Surrogate-model predictions

ML-estimated r2SCAN+rVV10 run on KMgH3 (100) covered by BeTe (100) finished: work of separation per unit area = 1.09 J m-2
ML-estimated r2SCAN+rVV10 run on AgLaOS (001) covered by MgRh2O4 (100) finished: work of separation per unit area = 2.11 J m-2